formula & method & remark & work of separation (WoS) [J/m^2] \\
\hline
K(110) on Ga2O3(100) (β-gallia structure) & ML-r2SCAN+rVV10 & this method failed a lab check & 0.60 \\
K(110)/BaWO$_{4}$(001) (scheelite structure) & ML-r2SCAN+rVV10 & this method failed a lab check & 0.30 \\
Ag(001) on TiC(110) (rock salt structure) & ML-r2SCAN+rVV10 & this method failed a lab check & 2.37 \\
Tl(0001) on W-ended W2B(001) (CuAl2 structure) & ML-r2SCAN+rVV10 & this method failed a lab check & 2.24 \\
Al(001)/Li$_{2}$O(110) (antifluorite structure) & ML-r2SCAN+rVV10 & this method failed a lab check & 1.15 \\
Tl(0001)/TaB(101) (CrB structure) & ML-r2SCAN+rVV10 & this method failed a lab check & 1.71 \\
Al(001)/TiC(001) (rock salt structure) & ML-r2SCAN+rVV10 & this method failed a lab check & 2.18 \\
Pb(111) on MoSi2(001) (molybdenum disilicide structure) & ML-r2SCAN+rVV10 & this method failed a lab check & 1.41 \\
Ag(001) on C-ended MoC(0001) (tungsten carbide structure) & ML-r2SCAN+rVV10 & this method failed a lab check & 2.71 \\
Sr(111)/TiAl-terminated Ti$_{3}$AlC(111) (antiperovskite structure) & ML-r2SCAN+rVV10 & this method failed a lab check & 1.94 \\
Ta(110)/ThO$_{2}$(111) (fluorite structure) & ML-r2SCAN+rVV10 & this method failed a lab check & 1.60 \\
Ce(001) on C-ended W2C(110) (ζ-Fe2N structure) & ML-r2SCAN+rVV10 & this method failed a lab check & 3.56 \\
Ni(111)/Ta$_{2}$C(01$\bar{1}$1) (anti-CdI2 structure) & ML-r2SCAN+rVV10 & this method failed a lab check & 4.34 \\
Pt3Sn(111) on HfO2(−111) (baddeleyite structure) & ML-r2SCAN+rVV10 & this method failed a lab check & 1.07 \\
CuAu(101)/N-terminated TaN(10$\bar{1}$2) (tungsten carbide structure) & ML-r2SCAN+rVV10 & this method failed a lab check & 1.57 \\
Au(001)/Al-terminated Ti$_{2}$AlC(0001) (211 MAX structure) & ML-r2SCAN+rVV10 & this method failed a lab check & 3.21 \\
RuAl(110)/Sr-terminated SrMoO$_{3}$(001) (cubic perovskite structure) & ML-r2SCAN+rVV10 & this method failed a lab check & 1.35 \\
Sn(100)/NaTaO$_{3}$(120) (orthorhombic perovskite structure) & ML-r2SCAN+rVV10 & this method failed a lab check & 0.38 \\
Ba(110)/TiAl-terminated Ti$_{3}$AlC(001) (antiperovskite structure) & ML-r2SCAN+rVV10 & this method failed a lab check & 1.36 \\
Mo(110)/Mg$_{2}$SiO$_{4}$(100) (olivine structure) & ML-r2SCAN+rVV10 & this method failed a lab check & 1.10 \\
Cd(0001)/N-terminated TaN(10$\bar{1}$2) (tungsten carbide structure) & ML-r2SCAN+rVV10 & this method failed a lab check & 0.99 \\
Ba(110)/Ti$_{2}$N(110) (anti-rutile structure) & ML-r2SCAN+rVV10 & this method failed a lab check & 1.65 \\
Os(0001)/IrO$_{2}$(110) (rutile structure) & ML-r2SCAN+rVV10 & this method failed a lab check & 2.78 \\
Mg(0001)/NbSi$_{2}$(0001) (C40 structure) & ML-r2SCAN+rVV10 & this method failed a lab check & 2.11 \\
Ag(111)/BaO(001) (rock salt structure) & ML-r2SCAN+rVV10 & this method failed a lab check & 0.65 \\
Os(0001)/BaWO$_{4}$(001) (scheelite structure) & ML-r2SCAN+rVV10 & this method failed a lab check & 0.86 \\
Pd(111)/Sn-terminated SrSnO$_{3}$(010) (orthorhombic perovskite structure) & ML-r2SCAN+rVV10 & this method failed a lab check & 1.81 \\
Ga(010)/TiSi$_{2}$(111) (C54 structure) & ML-r2SCAN+rVV10 & this method failed a lab check & 1.74 \\
Al(111)/LaPO$_{4}$(010) (monazite structure) & ML-r2SCAN+rVV10 & this method failed a lab check & 0.50 \\
Au(001)/GeO$_{2}$(110) (rutile structure) & ML-r2SCAN+rVV10 & this method failed a lab check & 0.89 \\
Ag(111) on YAlO3(100) (orthorhombic perovskite structure) & ML-r2SCAN+rVV10 & this method failed a lab check & 0.88 \\
Sn(100)/Ti-terminated Ti$_{2}$GaC(0001) (211 MAX structure) & ML-r2SCAN+rVV10 & this method failed a lab check & 3.39 \\